Estimated by a model fitted to DFT

At the surrogate HSE06 level, the nearest-neighbour configuration of a single Al atom replacing Hf and one I atom in place of a host O atom in monoclinic HfO2 (P21/c) shows a complex binding energy with E_F at the host's own trapped hole's level of 3.16 eV.